Surrogate-model predictions

Within ML-predicted HSE06, Mg on Hf's site next to Se on O's site in monoclinic HfO2 (space group P21/c) is found to have an E_bind (positive if bound) for Mg_{Hf}× + Se_{O}•••••• → (Mg_{Hf}-Se_{O})•••••• of 3.39 eV.

Within estimated HSE06, Al_{Zr}–Lu_{Zr} in baddeleyite (zirconium oxide) is found to have an E_bind (positive if bound) for Al_{Zr}• + Lu_{Zr}′ → (Al_{Zr}-Lu_{Zr})× of 1.39 eV.

Within ML-estimated HSE06, Si_{Al}–Na_{i} in α-aluminium oxide (space group R-3c) is found to have an E_bind (positive if bound) for Si_{Al}′ + Na_{i}• → (Si_{Al}-Na_{i})× of 1.37 eV.

P_{Ge}–Zn_{Ge} in germanium (Ge) was studied in ML-HSE06, where its E_bind (positive if bound) for Fermi energy at the valence band edge equals 0.9 eV.

S_{As}–Co_{i} in CuAu-type InGaAs2 (alloy with ordered site occupancy) was studied in ML-predicted HSE06, where its E_bind (positive if bound) for S_{As}• + Co_{i}• → (S_{As}-Co_{i})•• equals -0.32 eV.

Within ML-predicted HSE06, C_{Ga}–Nb_{Ga} in gallium(III) nitride (GaN) is found to have an E_bind (positive if bound) for C_{Ga}• + Nb_{Ga}× + e⁻ → (C_{Ga}-Nb_{Ga})× of 1.01 eV.

P_{O}–v_{O} in rutile stannic oxide was studied in estimated HSE06, where its E_bind (positive if bound) for Fermi energy at the conduction band edge equals 1.07 eV.

Within ML-estimated HSE06, Ca on La's site next to interstitial K in hexagonal La2O3 (space group P-3m1) is found to have an E_bind (positive if bound) for neutral pair from neutral constituents of 5.04 eV.